A machine-learned model estimated all of the following values to approximate the stated functional; they are not calculations or measurements. Some random noise has been added.

The ML-estimated HSE06 hybrid DFT pair binding energy for neutral pair from neutral constituents (positive if bound) for Na on Ge's site next to interstitial Ni in zinc-blende SiGe (F-43m, an ordered alloy) is 2.90 eV.
Next is the Al_Ge–Re_Si complex in zinc-blende SiGe (F-43m, No. 216, ordered alloy), where ML-estimated HSE06 hybrid DFT puts the pairing energy (energy released on pairing) for neutral defects at 0.1 eV.
The ML-estimated HSE06 hybrid DFT number for the E_bind (energy released on pairing) for neutral defects of Au_Si-O_Si in diamond cubic silicon is 1.8 eV.
[ML-estimated HSE06 hybrid DFT] The interstitial binding energy (relative to the existing neutral cluster and a distant neutral interstitial, positive if bound) for the F interstitial trapped by the Se3V complex in diamond-cubic Ge is 2.04 eV.
For a cluster of two Sb and one Si substituted next to a vacancy in Ge, we find the ML-estimated HSE06 hybrid DFT cluster binding energy (isolated neutral vacancy and dopants minus the neutral cluster) to be about 3.0 eV.
Going by ML-estimated HSE06 hybrid DFT, the binding energy Eb (neutral pair from neutral constituents, positive means attraction) for boron in an interstitial position complexed with beryllium on a lattice site in α-Ge should be about 2.0 eV.
For a system consisting of the scandium–silver complex (Sc_Si–Ag_i) in Si, the ML-estimated HSE06 hybrid DFT binding energy of the complex for neutral defects (> 0 is attractive) is 2.88 eV.
For the complex binding energy (neutral defects, positive if bound) for an Au_i-Co_i pair in zinc-blende SiGe (ordered alloy), the ML-estimated HSE06 hybrid DFT value is 0.7 eV.
ML-estimated HSE06 hybrid DFT | an interstitial Nb atom attached to a vacancy with one In on neighbouring lattice sites in Si | interstitial binding energy (relative to the existing neutral cluster and a distant neutral interstitial, positive if bound) | 2.38 eV
We consider W on Si's site next to interstitial Ag in zinc-blende SiGe (F-43m, an ordered alloy), for which the ML-estimated HSE06 hybrid DFT E_bind for neutral defects (positive means attraction) is about 1.56 eV.
For the BiS2V complex in silicon, ML-estimated HSE06 hybrid DFT gives the total binding energy (fully separated minus clustered, neutral charge states throughout) as 7.51 eV.
Method: ML-estimated HSE06 hybrid DFT; property: binding energy (positive if they attract) (between neutral defects); structure: the Sb_Si–W_Ge complex in zinc blende Si0.5Ge0.5 (F-43m, cubic, an ordered alloy); value: 1.28 eV.
If ML-estimated HSE06 hybrid DFT is used for interstitial vanadium complexed with a substitutional manganese atom in diamond cubic elemental silicon, the resulting binding energy (positive if they attract) (between neutral defects) is 3.0 eV.
Based on ML-estimated HSE06 hybrid DFT, the cumulative binding energy for the dopant-decorated vacancy SGe2V in diamond cubic Si (Fd-3m) (remark: all defects neutral) is estimated at about 3.9 eV.
Next is the Bi-Cr pair (Bi_Ge–Cr_i) in germanium (Ge), where ML-estimated HSE06 hybrid DFT puts the binding energy Eb for neutral pair from neutral constituents (energy released on pairing) at 0.1 eV.
Going by ML-estimated HSE06 hybrid DFT, the interstitial trapping energy for the complex formed when a single Ag interstitial joins a vacant site bordered by three Te in substitutional positions in α-Ge (remark: all defects neutral) should be about 2.01 eV.
Result for the dopant-decorated vacancy AsGa3V in diamond-cubic Ge (Fd-3m) (remark: all defects neutral), ML-estimated HSE06 hybrid DFT level, total vacancy-dopant binding energy: 2.87 eV.
